Estimates for ideal, clean interfaces

compound	functional	remark	work of separation [J/m²]
Im-3m Nb(110) on Pnma Ca2Sn(100)	ML-r2SCAN+rVV10	this method failed a lab check: work of separation	1.46
Fm$\bar{3}$m Rh (111)/Pm$\bar{3}$m HfRu (110) interface	ML-r2SCAN+rVV10	-	5.12
Pm$\bar{3}$m ScPt$_{3}$ (111)/P4$_{2}$/mnm CrO$_{2}$ (110) interface	ML-r2SCAN+rVV10	-	2.12
Sr(111) on TiO2-ended SrTiO3(001) (cubic perovskite structure)	ML-r2SCAN+rVV10	this method failed a lab check: a work of adhesion's change between two substrates	2.09
La(111) on ZrO2(−111) (baddeleyite structure)	ML-r2SCAN+rVV10	this method failed a lab check: a work of adhesion's change between two substrates	1.54
Pmmn Cu$_{3}$Ge (100)/R$\bar{3}$m TlBiTe$_{2}$ (0001) interface	ML-r2SCAN+rVV10	this method failed a lab check: work of separation	0.66
C2/m TiO (001)/I4/mmm MoSi$_{2}$ (110) interface	ML-r2SCAN+rVV10	-	2.62
P6$_{3}$/mmc Tc (10$\bar{1}$1)/P6$_{3}$/mmc Pt$_{2}$B (0001) interface	ML-r2SCAN+rVV10	-	4.66
Fm-3m KBr(110) on Fm-3m Li2S(110)	ML-r2SCAN+rVV10	-	0.3
I4/mmm NbPd$_{3}$ (112)/Fm$\bar{3}$m Co (111) interface	ML-r2SCAN+rVV10	-	3.95
Immm Nb3B4(001) on Fm-3m TiC(100)	ML-r2SCAN+rVV10	-	3.5
Cmcm NiB (010)/C2/m TaSb$_{2}$ (10$\bar{1}$) interface	ML-r2SCAN+rVV10	-	1.36
Pnma Ru4Si3(001) on I4/mcm Ni2B(101)	ML-r2SCAN+rVV10	-	4.07
Cmcm TaB (111)/Pnma PdSi (011) interface	ML-r2SCAN+rVV10	-	3.48
P4/mmm MnIr (110)/P2$_{1}$/c La$_{2}$SiO$_{5}$ (100) interface	ML-r2SCAN+rVV10	this method failed a lab check: work of separation	1.31
Pm$\bar{3}$m YAg (110)/P2$_{1}$3 PdGa (100) interface	ML-r2SCAN+rVV10	-	2.6
Cmcm CaPtO$_{3}$ (001)/F$\bar{4}$3m BeS (100) interface	ML-r2SCAN+rVV10	-	1.81
I4/mmm Ba$_{2}$ZrO$_{4}$ (110)/R$\bar{3}$m RbErO$_{2}$ (0001) interface	ML-r2SCAN+rVV10	-	0.23
P4/mmm PdHg(101) on P-4m2 CdZnTe2(001) [zincblende (100)]	ML-r2SCAN+rVV10	this method failed a lab check: work of separation	0.8
P$\bar{6}$m2 WC (10$\bar{1}$0)/Cmce CoGe$_{2}$ (110) interface	ML-r2SCAN+rVV10	-	3.66
Fm-3m Co2FeSi(111) on P63/mmc Ru(0001)	ML-r2SCAN+rVV10	-	4.69
Im$\bar{3}$m Nb (100)/Pnma MoO$_{3}$ (100) interface	ML-r2SCAN+rVV10	this method failed a lab check: work of separation	3.49
Fm-3m Cu(100) on Pnma GdGaO3(100)	ML-r2SCAN+rVV10	this method failed a lab check: work of separation	1.35
Pm-3m Ni3Ge(111) on P-3m1 Tm2O2S(0001)	ML-r2SCAN+rVV10	this method failed a lab check: work of separation	1.31